{"compound": "Y4As3P", "space_group": "Cmmm, #65", "method": "ML-r²SCAN", "ħω of the lowest plasmon [eV]": 12.4}
{"compound": "Mn2Ni11GeB", "space_group": "P4/mmm, #123", "method": "ML-r²SCAN", "ħω of the lowest plasmon [eV]": 14.6}
{"compound": "Ca8OAu2", "space_group": "C2/m, #12", "method": "ML-r²SCAN", "ħω of the lowest plasmon [eV]": 7.4}
{"compound": "NiCo3S6", "space_group": "R-3", "method": "ML-r²SCAN", "ħω of the lowest plasmon [eV]": 22.5}
{"compound": "Hf2Zn2Ge", "space_group": "Cmmm, #65", "method": "ML-r²SCAN", "ħω of the lowest plasmon [eV]": 16.7}
{"compound": "MnWPtAl", "space_group": "F-43m", "method": "ML-r²SCAN", "ħω of the lowest plasmon [eV]": 20.1}
{"compound": "TaMnRh2", "space_group": "P4/mmm, #123", "method": "ML-r²SCAN", "ħω of the lowest plasmon [eV]": 11.4}
{"compound": "Ti6Nb3Co3Ag3N7", "space_group": "P3m1, #156", "method": "ML-r²SCAN", "ħω of the lowest plasmon [eV]": 12.4}
{"compound": "Bi5Ru10Se8O12", "space_group": "R-3m", "method": "ML-r²SCAN", "ħω of the lowest plasmon [eV]": 17.7}
{"compound": "Cr5GeTe4", "space_group": "I4/m, #87", "method": "ML-r²SCAN", "ħω of the lowest plasmon [eV]": 17.9}
{"compound": "La2Pt4Ge3As", "space_group": "P-4m2, #115", "method": "ML-r²SCAN", "ħω of the lowest plasmon [eV]": 14.4}
{"compound": "Y2PdIr16", "space_group": "R3m, #160", "method": "ML-r²SCAN", "ħω of the lowest plasmon [eV]": 15.8}